Please note that all values here are machine-learned estimates of the indicated method's results, not actual calculations or measurements. Some random noise has been added.

According to surrogate HSE06, the binding energy (separated minus paired, all defects neutral) for the Se vacancy immediately neighbouring the Bi_Zn substitutional defect in zinc-blende ZnSe equals 2.54 eV.
System: S on the As sublattice and the Al monovacancy on neighbouring sites in zinc-blende AlAs; functional: surrogate HSE06; binding energy (separated minus paired, all defects neutral): 2.6 eV.
Based on surrogate r2SCAN, the interface segregation energy (lowest-energy interface site minus semiconductor bulk site) for interstitial Nb placed at the Ru2Si (Co2Si type)-on-SiGe(110) interface (remark: an idealized interface) is estimated at -1.5 eV.
For B at an interstitial site and a single Fe interstitial on neighbouring sites in zinc-blende CdTe, the defect-pair binding energy (all species neutral, positive for attraction) expected from surrogate HSE06 is 3.2 eV.
The predicted pair binding strength (energy by which the neutral pair lies below its separate neutral constituents) for the nearest-neighbour pair of an extra Ta atom between lattice sites and Ni at a site normally held by Si in Si (Fd-3m), using surrogate HSE06, is 2.4 eV.
In the case of a single Sn atom replacing Si and Fe substituting for Ge side by side in SiGe (F-43m), the complex binding energy (sum of the two neutral formation energies minus that of the neutral pair) from surrogate HSE06 is 0.1 eV.
With surrogate r2SCAN, the work of separation (relaxed, with the impurity staying on whichever surface gives the lower energy) for a film of Pd(111) on wurtzite-type ZnO(10-10) with Zr at a coverage of 0.20 ML at the interface (remark: not checked against measurements) is 2.9 J/m2.
The surrogate HSE06 functional places the incremental binding energy (separate cluster and interstitial minus the combined complex, all neutral) for Al at an interstitial site held at the vacancy-dopant cluster Mg4V in Ge (Fd-3m) at 3.61 eV.
In this work, the neutral-pair binding energy for interstitial Na immediately neighbouring one H atom in place of a host F atom in fluorite CaF2 at the surrogate HSE06 level is about 4.4 eV.
The surrogate r2SCAN functional places the best-site segregation energy for one H atom in an interstitial position at the buried interface of amorphous Hf2La2O7-covered Si(001) (remark: an idealized interface; a learned potential made the glass) at -1.41 eV.
Here the defect binding energy (pair and separate parts all uncharged, positive means bound) for zinc-blende ZnTe with S at an interstitial site sitting right next to the Zn interstitial is given by surrogate HSE06 as about 2.2 eV.
